amorphous Mo49Hf25Ti18Zr8 oxide was studied in ML-r2SCAN+rVV10 (remark: a learned potential made the glass), where its Young's modulus equals 71 GPa. Au$_{2}$PtAs$_{8}$ (space group C2/m, no. 12) was studied in ML-r2SCAN, where its enthalpy of formation equals -0.07 eV per atom. A C-on-As substitution (C$_{As}$) in InAs (indium arsenide) (space group P6$_{3}$mc, no. 186) was studied in ML-r2SCAN+rVV10 with HSE06 band edges (remark: further charges may be stable), where its charge-state transition level (0/-) referenced to the VBM equals 0.02 eV. Within ML-r2SCAN, a (001)-oriented chalcopyrite BeGeP$_{2}$ surface (from the bulk band edges) is found to have an E$_{vac}$ − E$_{VBM}$ of 5.66 eV. Within an ML model of a dielectric-dependent hybrid + SOC, β-Al0.75In0.5Ga0.75O3/β-Al0.25Ga1.75O3 on β-Al1.5In0.5O3(−201) (remark: this method failed a lab check) is found to have a conduction-band offset (β-Al$_{0.25}$Ga$_{1.75}$O$_{3}$ minus β-Al$_{0.75}$In$_{0.5}$Ga$_{0.75}$O$_{3}$) of -0.07 eV. Within ML-r2SCAN, a (110)-oriented MgTiNi$_{2}$ surface (space group Fm$\bar{3}$m, no. 225) is found to have a surface formation energy of 1.71 J/m^2. Within ML-r2SCAN, CoMn$_{2}$ (space group Cmcm, no. 63) is found to have a rigidity modulus of 84 GPa. Within ML-r2SCAN, Ta4C3P2 (space group P-3m1) is found to have an enthalpy of formation of -0.64 eV per atom. Within ML-r2SCAN with HSE06 band edges, an O vacancy defect (Vac$_{O}$) in NbGaSr$_{2}$O$_{6}$ (space group P$\bar{1}$, no. 2) (remark: further charges may be stable) is found to have a charge-state transition level (+/0) referenced to the VBM of 3.61 eV. Cu$_{14}$Ca$_{11}$O$_{32}$ (space group C2, no. 5) was studied in ML-r2SCAN, where its static dielectric constant ε$_{0}$ equals 15.4. a (010)-oriented Cu$_{4}$Ce$_{3}$Ge$_{4}$ surface (space group Immm, no. 71) was studied in ML-r2SCAN, where its surface formation energy equals 1.34 J/m^2. Within ML-r2SCAN, the (Sn_Pt + Pt_Sn) defect complex in Sn$_{2}$PtSr (space group Cmcm, no. 63) (charge: 0) is found to have an energy required to interchange two atoms on nearby lattice sites of 1.41 eV.